Estimates, from a fitted model

ML-estimated bandgap [eV]
TaK3As2O9, 4.42
Cd3Sn3As2P4, 0.86
GdLa3Ca4O10, 5.46
Pb2CuAlSe4, 1.32
MgLaGeH, 0.49
Cs0.97Rb0.03InTe2, 2.08
IrNa2K2O4, 1.11
Cs0.3Cu0.7TlS2, 1.22